Machine-learning estimates, not calculations

## alpha-quartz SiO₂ [P3₂21, trigonal], nearest-neighbor C_Si–Lu_Si pair
ML-predicted hybrid DFT (HSE06) results
remark: shallow levels aren't counted
(+1/0) thermodynamic transition level below the conduction band edge: 6.79 eV

## bulk 2H-WSe₂ [P6₃/mmc, hexagonal], interstitial copper diffusion, charge state +1
surrogate hybrid DFT (HSE06) results
migration barrier: 0.68 eV

## hexagonal La₂O₃ [P3̄m1, trigonal], nearest-neighbor Ge_La–Clᵢ pair
ML-predicted hybrid DFT (HSE06) results
binding energy of the complex ((Ge_La-Clᵢ)⁰ from Ge_La⁺¹ + Clᵢ⁻¹, energy cost of separating the pair): 1.21 eV

## 4H-SiC, nearest-neighbor In_Si–Cᵢ pair
surrogate hybrid DFT (HSE06) results
remark: shallow levels aren't counted
(-1/-2) thermodynamic transition level above the valence band edge: 3.1 eV

## h-BN [P63/mmc], Cl on N's site next to O on N's site
ML-estimated hybrid DFT (HSE06) results
remark: shallow levels aren't counted
(+1/0) thermodynamic transition level above the valence band edge: 4.37 eV

## beta-Si₃N₄, nearest-neighbor Mg_Si–Sn_Si pair
ML-hybrid DFT (HSE06) results
remark: shallow levels aren't counted
(-1/-2) thermodynamic transition level above the valence band edge: 1.56 eV

## zinc-blende ZnSe [F4̄3m, cubic], interstitial beryllium diffusion, charge state +2
ML-predicted hybrid DFT (HSE06) results
migration barrier: 0.71 eV

## Ge-I, nearest-neighbor Zn_Ge–V_Ge pair
surrogate hybrid DFT (HSE06) results
binding energy of the complex ((Zn_Ge-V_Ge)⁻³ from Zn_Ge⁻² + V_Ge⁻¹, energy cost of separating the pair): 0.52 eV

## anatase TiO2 [I41/amd], vacancy of Ti next to a vacancy of Ti
ML-estimated hybrid DFT (HSE06) results
remark: shallow levels aren't counted
(-4/-8) thermodynamic transition level above the valence band edge: 2.24 eV

## corundum Al₂O₃ [R3̄c, rhombohedral], vacancy-mediated phosphorus diffusion on the oxygen sublattice, charge state -1
surrogate DFT (r2SCAN) results
migration barrier: 4.84 eV

## wurtzite ZnO [P6₃mc, hexagonal], vacancy-mediated silicon diffusion on the oxygen sublattice, charge state 0
ML-DFT (r2SCAN) results
migration barrier: 2.14 eV

## ZrSiO4 [I41/amd], Ca on Zr's site next to Hf on Zr's site
ML-hybrid DFT (HSE06) results
binding energy of the complex ((Ca_Zr-Hf_Zr)⁻² from Ca_Zr⁻² + Hf_Zr⁰, energy cost of separating the pair): 0.08 eV